Estimates, from a fitted model

For each compound: ML-estimated band gap [electron-volts]; ML-estimated polycrystalline bulk modulus [GPa]; ML-estimated thermal conductivity [W/(m K)]; ML-estimated average volume per atom [Å³]; ML-estimated Debye temperature Θ_D [K]
La0.2Al0.8N: 4.05 170 5.4 11.92 650
CeGeSe4Tl: 1.71 29 0.61 28.4 170
CsNaH4SO6 (P212121): 6.69 22 0.76 12.93 270
LiAl0.37Te2In0.63: 2.02 29 2.26 30.9 190
STe: 1.38 17 1.91 27.7 170
TlTe0.63S0.37: 0.56 24 0.408 30.4 120
Zn0.9Se0.1O (P63mc): 3.22 130 6.5 12.41 410
Li3.11H0.01PO4: 8.17 67 4.21 9.76 660
In1.98Zn0.02O3: 3.41 180 10.3 12.85 420
K2MgGe3Se8 (P212121): 2.21 20 0.78 28.5 180
Zr2ON2 (P63/mmc): 3.04 210 9.0 12.34 550
Zr0.84Y0.16O1.94: 4.92 180 2.12 11.88 550
LaZn3As2PO10: 3.99 75 1.28 13.47 350
Bi5.5Pr0.5Te2O15: 2.90 80 1.10 14.62 280
Sr3Sc2Ag2S2O5: 2.96 90 1.90 16.36 340
Y2.9Ca0.1GaO6: 5.55 150 3.95 13.47 490